Surrogate-model predictions

crystal & symmetry & system & theory & remark & result \\
\hline
beta-Si3N4 & P63/m & O on N's site next to Sc on Si's site & surrogate HSE & shallow levels aren't counted & trap level E$_{t}$ − E$_{v}$ (4-/2-) 5.72 eV \\
hexagonal lanthanum(III) oxide & - & complex formed by a La interstitial and an Ag-for-La substitution & ML-estimated HSE & - & pair binding energy (isolated defects minus complex) for Ag$_{La}$′′ + La$_{i}^{•••}$ ⇌ (Ag$_{La}$–La$_{i}$)$^{•}$ 1.9 eV \\
HfO$_{2}$ (hafnium dioxide) & Pca2$_{1}$, No. 29 & complex formed by a N-for-O substitution and an I-for-O substitution & ML-HSE & - & pair binding energy (isolated defects minus complex) for I$_{O}^{•}$ + N$_{O}^{•••}$ ⇌ (I$_{O}$–N$_{O}$)$^{••••}$ 0.44 eV \\
AlN (aluminum nitride) & - & complex formed by a Te-for-N substitution and an In-for-Al substitution & ML-estimated HSE & - & pair binding energy (isolated defects minus complex) for In$_{Al}^{×}$ + Te$_{N}^{×}$ ⇌ (In$_{Al}$–Te$_{N}$)$^{×}$ 0.31 eV \\
ZnO (zinc(II) oxide) & - & complex formed by a vacant Zn site and an As-for-O substitution & ML-predicted HSE & - & pair binding energy (isolated defects minus complex) for As$_{O}^{×}$ + Va$_{Zn}$′ ⇌ (As$_{O}$–Va$_{Zn}$)′ 2.87 eV \\
monoclinic zirconium oxide & P2$_{1}$/c, No. 14 & complex formed by a W-for-Zr substitution and a Ge-for-Zr substitution & ML-estimated HSE & shallow levels aren't counted & trap level E$_{t}$ − E$_{v}$ (3-/2-) 5.12 eV \\
rutile germanium oxide & P4$_{2}$/mnm, No. 136 & complex formed by a Be interstitial defect and an Al-for-Ge substitution & ML-estimated HSE & - & pair binding energy (isolated defects minus complex) for Al$_{Ge}$′ + Be$_{i}^{••}$ ⇌ (Al$_{Ge}$–Be$_{i}$)$^{•}$ 1.08 eV \\
bixbyite indium sesquioxide & - & complex formed by a Sn-for-In substitution and a Ca-for-In substitution & surrogate HSE & - & pair binding energy (isolated defects minus complex) for Ca$_{In}$′ + Sn$_{In}^{•}$ ⇌ (Ca$_{In}$–Sn$_{In}$)$^{×}$ 0.47 eV \\
4H-silicon carbide & - & complex formed by a F interstitial defect and a Be interstitial defect & surrogate HSE & shallow levels aren't counted & trap level E$_{t}$ − E$_{v}$ (-/+) 2.63 eV \\
monoclinic gallia & - & complex formed by a vanadium interstitial defect and a Cu interstitial defect & ML-HSE & shallow levels aren't counted & trap level E$_{t}$ − E$_{v}$ (3+/4+) 1.56 eV \\
corundum (aluminium oxide) & - & complex formed by an O interstitial and an As-for-Al substitution & ML-HSE & - & pair binding energy (isolated defects minus complex) for As$_{Al}^{••}$ + O$_{i}^{•}$ ⇌ (As$_{Al}$–O$_{i}$)$^{•••}$ -0.77 eV \\
zinc blende Si$_{0.5}$Ge$_{0.5}$ & - & complex formed by a C interstitial defect and a S-for-Si substitution, atomically ordered alloy & estimated HSE & - & pair binding energy (isolated defects minus complex) for S$_{Si}^{×}$ + C$_{i}^{×}$ ⇌ (S$_{Si}$–C$_{i}$)$^{×}$ 1.94 eV \\
wurtzite GaN & P63mc & Ca on Ga's site next to Ta on Ga's site & estimated HSE & - & pair binding energy (isolated defects minus complex) for Ca$_{Ga}$′ + Ta$_{Ga}^{••}$ ⇌ (Ca$_{Ga}$–Ta$_{Ga}$)$^{•}$ 1.17 eV \\
zinc-blende GaAs & F-43m & C on As's site next to In on Ga's site & ML-predicted HSE & - & pair binding energy (isolated defects minus complex) for Fermi level in the middle of the gap 0.07 eV \\
cubic Y2O3 & Ia-3 & Ge on Y's site next to Zn on Y's site & ML-predicted HSE & shallow levels aren't counted & trap level E$_{t}$ − E$_{v}$ (4-/3-) 5.53 eV \\
CuAu-I ordered In$_{0.5}$Ga$_{0.5}$As & P$\bar{4}$m2, No. 115 & complex formed by a Fe interstitial defect and a W-for-In substitution, atomically ordered alloy & ML-HSE & shallow levels aren't counted & trap level E$_{t}$ − E$_{v}$ (+/2+) 0.33 eV \\
WSe2 & P63/mmc & vanadium migration by the interstitial mechanism, bulk 2H, charge +2 & estimated r²SCAN & - & migration barrier 1.41 eV \\
α-quartz silicon dioxide & P3$_{2}$21, No. 154 & complex formed by a Be interstitial defect and a Zr-for-Si substitution & ML-predicted HSE & - & pair binding energy (isolated defects minus complex) for Zr$_{Si}^{×}$ + Be$_{i}^{••}$ ⇌ (Zr$_{Si}$–Be$_{i}$)$^{••}$ 0.39 eV \\
garnet Y$_{3}$Al$_{5}$O$_{12}$ & - & Va$_{O}$-mediated Se$_{O}$ diffusion, net charge 0 & estimated HSE & - & migration barrier 3.86 eV \\
anatase titania & I4$_{1}$/amd, No. 141 & complex formed by a vacant O site and a Zn-for-Ti substitution & surrogate HSE & - & pair binding energy (isolated defects minus complex) for Fermi level at the conduction band minimum 0.78 eV \\
ordered Hf$_{0.5}$Zr$_{0.5}$O$_{2}$ & Pc, No. 7 & complex formed by an O interstitial and a Ca-for-Hf substitution, atomically ordered alloy & ML-predicted HSE & - & pair binding energy (isolated defects minus complex) for neutral defects 1.46 eV \\
tetragonal strontium titanium oxide & I4/mcm, No. 140 & complex formed by a Fe interstitial defect and a F-for-O substitution & ML-predicted HSE & - & pair binding energy (isolated defects minus complex) for F$_{O}^{•}$ + Fe$_{i}^{×}$ ⇌ (F$_{O}$–Fe$_{i}$)$^{•}$ 0 eV \\
Si (silicon) & - & complex formed by a vanadium interstitial defect and a substitutional Pd dopant & surrogate HSE & shallow levels aren't counted & trap level E$_{t}$ − E$_{v}$ (0/+) 0.64 eV \\
AlAs (aluminum arsenide) & - & La$_{i}$ migration, triply positive & ML-estimated HSE & - & migration barrier 1.61 eV \\
TiC & Fm-3m & I migration by the vacancy mechanism, rock-salt, on C's site, paired with a vacancy of C & ML-predicted r²SCAN & - & migration barrier 4.78 eV \\
zircon-type hafnium orthosilicate & - & complex formed by a Zr-for-Si substitution and an In-for-Si substitution & ML-predicted HSE & - & pair binding energy (isolated defects minus complex) for In$_{Si}^{×}$ + Zr$_{Si}^{×}$ ⇌ (In$_{Si}$–Zr$_{Si}$)$^{×}$ 0.11 eV \\
rhombohedral lanthanum aluminum oxide & R$\bar{3}$c, No. 167 & complex formed by a Mo-for-La substitution and a Li-for-La substitution & ML-predicted HSE & shallow levels aren't counted & trap level E$_{t}$ − E$_{v}$ (4-/3-) 5.31 eV \\
diamond (carbon) & - & complex formed by a K interstitial defect and a substitutional Be dopant & surrogate HSE & - & pair binding energy (isolated defects minus complex) for neutral defects 6.63 eV \\
rutile stannic oxide & - & complex formed by a K interstitial defect and a Sr-for-Sn substitution & estimated HSE & - & pair binding energy (isolated defects minus complex) for Sr$_{Sn}^{×}$ + K$_{i}^{•}$ ⇌ (Sr$_{Sn}$–K$_{i}$)$^{•}$ 0.58 eV \\
wurtzite beryllia & P6$_{3}$mc, No. 186 & complex formed by a Si-for-Be substitution and a La-for-Be substitution & ML-predicted HSE & shallow levels aren't counted & trap depth E$_{c}$ − E$_{t}$ (3-/-) 1.08 eV \\
GaP (gallium(III) phosphide) & - & complex formed by a K interstitial defect and a Te-for-P substitution & surrogate HSE & - & pair binding energy (isolated defects minus complex) for Fermi level at the conduction band minimum -0.24 eV \\
orthorhombic disilicon dinitride oxide & - & Mn$_{i}$ migration, triply positive & ML-predicted HSE & - & migration barrier 0.64 eV \\